Estimates for ideal, clean interfaces

| compound | method | remark | ideal work of separation (W$_{sep}$) [J/m^2] |
|---|---|---|---|
| orthorhombic CuTe(001) deposited on rhombohedral ScAlCO(01$\bar{1}$2) | estimated r2SCAN+rVV10 | this method failed a lab check: work of separation | 0.5 |